Approximate values: calculated results with some random noise added.

Note that the approximate HSE binding energy Eb (neutral defects, > 0 is attractive) for substitutional tantalum on the tungsten site next to a tungsten-site vacancy (Ta(W)–V(W)) in 2H-S2W (P63/mmc) is 0.26 eV.
For Be on B's site next to C on B's site in h-BN (P63/mmc), the binding energy Eb (neutral defects, > 0 is attractive) expected from approximate HSE is about 4.07 eV.
We consider F on O's site next to a vacancy of O in cubic Y2O3 (Ia-3), for which the approximate HSE binding energy Eb (neutral defects, > 0 is attractive) is about 0.24 eV.
Approximate HSE predicts the binding energy Eb (neutral defects, > 0 is attractive) for substitutional calcium on the gallium site next to substitutional hafnium on the gallium site (Ca(Ga)–Hf(Ga)) in β-Ga2O3 to be about 3.6 eV.
For reference, the approximate HSE binding energy Eb (neutral defects, > 0 is attractive) for substitutional silicon on the arsenic site next to hydrogen at an interstitial site (Si(As)–H(i)) in zinc-blende AsB is 2.36 eV.
This section concerns a zinc-site vacancy next to hydrogen at an interstitial site (V(Zn)–H(i)) in zinc-blende SeZn, whose binding energy Eb (neutral defects, > 0 is attractive) in approximate HSE is about 3.40 eV.
In the case of substitutional lithium on the gallium site next to substitutional scandium on the gallium site (Li(Ga)–Sc(Ga)) in wurtzite GaN (P63mc), the binding energy Eb (neutral defects, > 0 is attractive) from approximate HSE is -0.02 eV.
The short answer is that the approximate HSE binding energy Eb (neutral defects, > 0 is attractive) for substitutional magnesium on the zinc site next to substitutional nitrogen on the oxygen site (Mg(Zn)–N(O)) in GaInO4Zn (P2/m, an ordered alloy) is -0.1 eV.
In this work, the binding energy Eb (neutral defects, > 0 is attractive) for substitutional silicon on the indium site next to substitutional tellurium on the arsenic site (Si(In)–Te(As)) in CuAu-I ordered In0.5Ga0.5As (P-4m2, an ordered alloy) at the approximate HSE level is -0.58 eV.
For the binding energy Eb (neutral defects, > 0 is attractive) of Ca on Al's site next to Cl on O's site in alpha-Al2O3 (R-3c), approximate HSE yields about 7.6 eV.
